Estimates for ideal, clean interfaces

Compound  Method  Remark  Result
interface between Os(0001) and LaOBr(001)  surrogate r2SCAN+rVV10  this method failed a lab check: a work of adhesion's change between two substrates  reversible work per unit area to separate the interface into two free surfaces 0.58 J/m²
monoclinic TiO(20-1)/cubic ZrC(100) interface  surrogate r2SCAN+rVV10  -  work per unit area to separate the interface into two free surfaces 2.19 J/m²
cubic Nb$_{3}$Ge(100)/orthorhombic Nb$_{2}$B$_{3}$(010) interface  surrogate r2SCAN+rVV10  -  work per unit area to separate the interface into two free surfaces 4.3 J/m²
P63/mmc BN(0001) on R-3m CaCN2(11-20)  surrogate r2SCAN+rVV10  -  work per unit area to separate the interface into two free surfaces 0.37 J/m²
R-3m B(10-11) on R-3c InF3(0001)  surrogate r2SCAN+rVV10  -  work per unit area to separate the interface into two free surfaces 2.04 J/m²
Fm-3m La(111) on Im-3m Nb(110)  surrogate r2SCAN+rVV10  -  work per unit area to separate the interface into two free surfaces 2.78 J/m²
R-3m Bi2Te3(0001) on P63mc CdBr2(0001) [4H polytype]  surrogate r2SCAN+rVV10  -  work per unit area to separate the interface into two free surfaces 0.18 J/m²
hexagonal MoP(0001)/hexagonal Zn(0001) interface  surrogate r2SCAN+rVV10  -  work per unit area to separate the interface into two free surfaces 3.57 J/m²
P-3m1 Ta2C(0001) on Fd-3m LaRh2(111)  surrogate r2SCAN+rVV10  -  work per unit area to separate the interface into two free surfaces 3.5 J/m²
P-43m Cu3VS4(100) on I41/a SrWO4(001)  surrogate r2SCAN+rVV10  -  work per unit area to separate the interface into two free surfaces 0.76 J/m²
Pm-3m LaZn(100) on F-43m BN(100)  surrogate r2SCAN+rVV10  this method failed a lab check: work of separation  work per unit area to separate the interface into two free surfaces 3.77 J/m²
hexagonal Tm(0001)/tetragonal Pt$_{2}$Si(112) interface  surrogate r2SCAN+rVV10  -  work per unit area to separate the interface into two free surfaces 4.38 J/m²
P21/c MoO2(010) on P-6m2 MoC(11-20)  surrogate r2SCAN+rVV10  -  work per unit area to separate the interface into two free surfaces 2.65 J/m²
cubic Pd$_{3}$Sn(111)/cubic Na(110) interface  surrogate r2SCAN+rVV10  -  work per unit area to separate the interface into two free surfaces 1.47 J/m²
monoclinic Pd$_{7}$Se$_{2}$(001)/cubic ZnTe(100) interface  surrogate r2SCAN+rVV10  this method failed a lab check: work of separation  work per unit area to separate the interface into two free surfaces 1.23 J/m²
tetragonal V$_{3}$S(110)/cubic AlP(110) interface  surrogate r2SCAN+rVV10  this method failed a lab check: work of separation  work per unit area to separate the interface into two free surfaces 1.7 J/m²